Estimated by a model fitted to DFT

Ta2C (0001)/MgSiAs2 (110) by ML-estimated r2SCAN+rVV10 (remark: this method failed a lab check: work of separation) -> work of separation W_sep 2.99 J m⁻²
YIr2 (100)/Os (10-11) by ML-estimated r2SCAN+rVV10 -> work of separation W_sep 4.89 J m⁻²
Al (111)/ferroelectric orthorhombic ZrO2 (110) by ML-estimated r2SCAN+rVV10 (remark: this method failed a lab check: work of separation) -> work of separation W_sep 1.56 J m⁻²
Cu3Ge (100)/La10Si8O3 (10-10) by ML-estimated r2SCAN+rVV10 -> work of separation W_sep 2.16 J m⁻²
Ir4Si5 (001)/InP (100) by ML-estimated r2SCAN+rVV10 (remark: this method failed a lab check: work of separation) -> work of separation W_sep 2.39 J m⁻²
PdTe (0001)/Fe3Si (110) by ML-estimated r2SCAN+rVV10 -> work of separation W_sep 2.48 J m⁻²
LaZn5 (10-10)/Y2C (0001) by ML-estimated r2SCAN+rVV10 -> work of separation W_sep 2.39 J m⁻²
V3Ge (100)/tetragonal MoO2 (001) by ML-estimated r2SCAN+rVV10 -> work of separation W_sep 3.68 J m⁻²
Fm-3m Cu(100) on R-3 ZnTiO3(0001) by ML-estimated r2SCAN+rVV10 (remark: this method failed a lab check: work of separation) -> work of separation W_sep 1.31 J m⁻²
Ti (0001)/SrS2 (100) by ML-estimated r2SCAN+rVV10 (remark: this method failed a lab check: work of separation) -> work of separation W_sep 3.78 J m⁻²
NdCd (100)/PrAlO3 (01-12) by ML-estimated r2SCAN+rVV10 (remark: this method failed a lab check: work of separation) -> work of separation W_sep 1.89 J m⁻²
Pt (111)/Ti2O3 (0001) by ML-estimated r2SCAN+rVV10 -> work of separation W_sep 3.31 J m⁻²
YCo5 (10-10)/Cu2MgSiS4 (010) by ML-estimated r2SCAN+rVV10 (remark: this method failed a lab check: work of separation) -> work of separation W_sep 1.54 J m⁻²
Ni3B (011)/ZrSi2 (010) by ML-estimated r2SCAN+rVV10 -> work of separation W_sep 4.5 J m⁻²
Pnma GaO2H(100) on P21/c Ca3WO6(001) by ML-estimated r2SCAN+rVV10 -> work of separation W_sep 1.33 J m⁻²
YbHg (110)/Y3TaO7 (100) by ML-estimated r2SCAN+rVV10 (remark: this method failed a lab check: work of separation) -> work of separation W_sep 1.66 J m⁻²
LaPb3 (100)/Mg (0001) by ML-estimated r2SCAN+rVV10 -> work of separation W_sep 1.2 J m⁻²
Ba2BiSbO6 (0001)/GaSb (110) by ML-estimated r2SCAN+rVV10 -> work of separation W_sep 0.46 J m⁻²
ZrW2 (111)/YSi (111) by ML-estimated r2SCAN+rVV10 -> work of separation W_sep 3.55 J m⁻²
P3121 AlAsO4(0001) on P-3m1 Ho2O2Se(0001) by ML-estimated r2SCAN+rVV10 -> work of separation W_sep 1.51 J m⁻²
Os (0001)/B-terminated MoB2 (0001) (rhombohedral MoB2 type) stack by ML-estimated r2SCAN+rVV10 (remark: this method has passed no lab check, and failed one on pairs that react) -> work of separation W_sep 4.18 J m⁻²
Co (0001)/Ni2Si (210) (Co2Si type) stack by ML-estimated r2SCAN+rVV10 (remark: this method has passed no lab check, and failed one on pairs that react) -> work of separation W_sep 4.42 J m⁻²
Ti3Se4 (11-20)/Pt2Si (100) by ML-estimated r2SCAN+rVV10 -> work of separation W_sep 0.98 J m⁻²
GaF3 (01-12)/AgYTe2 (001) by ML-estimated r2SCAN+rVV10 -> work of separation W_sep 1.12 J m⁻²
Co2Si (101)/MgI2 (0001) by ML-estimated r2SCAN+rVV10 (remark: this method failed a lab check: work of separation) -> work of separation W_sep 0.49 J m⁻²
LaBO3 (011)/FeF2 (101) by ML-estimated r2SCAN+rVV10 -> work of separation W_sep 0.84 J m⁻²
TaNi2 (001)/LiO (0001) by ML-estimated r2SCAN+rVV10 (remark: this method failed a lab check: work of separation) -> work of separation W_sep 2.3 J m⁻²
Ti2O3 (11-20)/Zn2V2O7 (111) by ML-estimated r2SCAN+rVV10 (remark: this method failed a lab check: work of separation) -> work of separation W_sep 2.26 J m⁻²
Cs2SnCl6 (110)/La2Hf2O7 (110) by ML-estimated r2SCAN+rVV10 -> work of separation W_sep 0.54 J m⁻²
TbMg (100)/Co2MnSi (110) by ML-estimated r2SCAN+rVV10 -> work of separation W_sep 3.12 J m⁻²
Ni (110)/PrHg (100) by ML-estimated r2SCAN+rVV10 -> work of separation W_sep 3.72 J m⁻²
P4/nmm ZrS(001) on R-3c TeO3(01-12) by ML-estimated r2SCAN+rVV10 (remark: this method failed a lab check: work of separation) -> work of separation W_sep 3.74 J m⁻²